Estimated by a model fitted to DFT

At the ML-predicted DFT-r2SCAN level, N migration by the vacancy mechanism in ZnS in F-43m (zinc-blende, on S's site, paired with a vacancy of S, charge -1) shows a migration barrier of 2.61 eV.
According to ML-estimated DFT-r2SCAN, Sr hopping between interstitial positions in zinc-blende InP (2+ charge state) has a migration barrier of 1.35 eV.
According to estimated DFT-r2SCAN, diffusion of the Cd_Hf-V_Hf complex in polar orthorhombic HfO2 (6- charge state) has a migration barrier of 2.36 eV.
According to ML-predicted DFT-HSE06, Co hopping between interstitial positions in zinc-blende GaP (2+ charge state) has a migration barrier of 0.71 eV.